Machine-learning estimates, not calculations

## I41md TaP(001) on Fm-3m CoSi2(111)
ML-r2SCAN+rVV10 results
interfacial work of separation: 4.7 J/m2

## P-4m2 InGaSb2(100) [zincblende (110)] on P212121 Ag2SiO3(011)
ML-r2SCAN+rVV10 results
interfacial work of separation: 1.6 J/m2

## ScNi2(110)/PdCoO2(0001)
ML-r2SCAN+rVV10 results
interfacial work of separation: 5.1 J/m2

## 1T'-MoTe2(001)/Hf3Si2(110)
ML-r2SCAN+rVV10 results
interfacial work of separation: 2.2 J/m2

## NbSi2(0001)/Ar(111)
ML-r2SCAN+rVV10 results
remark: this method failed a lab check: work of separation
interfacial work of separation: 0.2 J/m2

## NbGa3(112)/Pb(111)
ML-r2SCAN+rVV10 results
interfacial work of separation: 1.5 J/m2

## Pm-3m YPd3(111) on Fm-3m PbS(100)
ML-r2SCAN+rVV10 results
remark: this method failed a lab check: work of separation
interfacial work of separation: 1.7 J/m2

## Zr(0001)/TiN(110)
ML-r2SCAN+rVV10 results
remark: this method has passed no lab check, and failed one on pairs that react
interfacial work of separation: 4.2 J/m2

## Pmn21 WTe2(001) on Fm-3m Rb2O(110)
ML-r2SCAN+rVV10 results
remark: this method failed a lab check: work of separation
interfacial work of separation: 0.5 J/m2

## PtSn(10-11)/Bi2O2Te(103)
ML-r2SCAN+rVV10 results
remark: this method failed a lab check: work of separation
interfacial work of separation: 1.3 J/m2

## Fddd TiGe2(111) on Pnma HfSi(001)
ML-r2SCAN+rVV10 results
interfacial work of separation: 2.4 J/m2

## Immm Li2PdO2(001) on P21/m In6S7(001)
ML-r2SCAN+rVV10 results
interfacial work of separation: 0.6 J/m2